Neural-network predictions (not calculations):

Crystal; Space group; Case; Functional; Remark; Result
HfRu3B; Pm-3m; (110) surface; ML-DFT-r2SCAN; -; electron work function 4.32 eV
TaHf₂TlO₈; C2/c; -; ML-DFT-HSE06; -; predicted E_gap 4.06 eV
Ni₉Re₇; I4/mmm; -; ML-DFT-r2SCAN; -; predicted E_gap 0.00 eV
melt-quenched amorphous FeCoBP (atomic ratio Fe:Co:B:P = 72:6:15:7); -; -; ML-DFT-r2SCAN; a learned potential made the glass; density ρ 7.29 g/cm³
junction between ZnₓCd₁₋ₓSe (x = 0.3125) and In₀.₆₈₇₅Ga₀.₃₁₂₅As₀.₅P₀.₅ on a (001) InP substrate; -; -; ML-HSE06+SOC; this method failed a lab check; band offset VBM(first layer) − VBM(second layer) -0.59 eV
cubic xenon(110) grown on rhombohedral sodium lutetium sulfide (101̄4); -; -; ML-r²SCAN+rVV10 with HSE06 band edges; -; band offset VBM(film) − VBM(substrate) -2.60 eV
Ga₂Pd₇La₃; I4/mmm; -; ML-DFT-r2SCAN; -; Drude plasma frequency 3.38 eV
MnV5; Amm2; -; ML-DFT-r2SCAN; -; predicted E_gap 0.00 eV
monolayer BiOCl on Pd(100); -; -; ML-r²SCAN+rVV10; -; work of separation without relaxation 0.77 J m-2
In2HfO5; Cmcm; (011) surface, from the bulk band edges; ML-DFT-HSE06; -; valence band maximum below the vacuum level 7.47 eV
(001)-oriented AlSiCN surface; Pmm2; from the bulk band edges; ML-DFT-HSE06; -; valence band maximum below the vacuum level 5.31 eV
AlIn₃Ti₅; P6₃/mcm; titanium diffusing interstitially, path: the easiest; ML-r²SCAN on a learned potential's paths; -; migration energy barrier 0.37 eV